ML-r2SCAN gives a neutral Ca vacancy in Ca4Zn7P6 (space group Im-3m) (Ca-rich) a formation energy of 1.89 eV.

ML-r2SCAN predicts that a neutral Cd vacancy in Sr3Na2Cd2As4 (space group P-3m1) (Cd-rich) has a formation energy of 1.76 eV.

ML-r2SCAN predicts that a neutral Mn vacancy in ScCr6Mn6 (space group Amm2) (Mn-rich) has a formation energy of 1.74 eV.

ML-r2SCAN+rVV10 gives the neutral Br vacancy (V_Br) in Ce4C2Br5 (space group Immm, #71) (Br-rich limit) a formation energy of 3.70 eV.

ML-r2SCAN gives the neutral Se vacancy (V_Se) in AgSbSe3 (space group Pnma, #62) (Se-rich limit) a formation energy of 0.66 eV.

ML-r2SCAN predicts that the neutral Be vacancy (V_Be) in Be2MgB6O12 (space group R-3, #148) (Be-rich limit) has a formation energy of 9.73 eV.

ML-r2SCAN gives a neutral C vacancy in Ta3C2 (space group Fddd) (C-rich) a formation energy of 1.83 eV.

ML-r2SCAN predicts that the neutral Sm vacancy (V_Sm) in perovskite SmInO3 (Sm-rich limit) has a formation energy of 13.26 eV.

ML-r2SCAN gives the neutral P vacancy (V_P) in Pb2P2S6 (space group P21/c, #14) (P-rich limit) a formation energy of 2.85 eV.

ML-r2SCAN gives a neutral N vacancy in BaCaCoN2 (space group C2/m) (N-rich) a formation energy of 2.01 eV.

ML-r2SCAN gives the neutral Ru vacancy (V_Ru) in RuN (space group P-6m2, #187) (Ru-rich limit) a formation energy of 0.81 eV.

ML-r2SCAN gives the neutral Cd vacancy (V_Cd) in ordered Mg0.25Cd0.75O (space group C2, #5) (Cd-rich limit) a formation energy of 5.40 eV.